thallium manganese tin selenide Tl2MnSnSe4 (I-42m)
functional: ML-DFT (r2SCAN)
remark: without LO-TO splitting
ω_max(Γ): 245 cm-1

magnesium tin antimonide MgSnSb2 (P1)
functional: ML-DFT (r2SCAN)
static dielectric constant: 14.2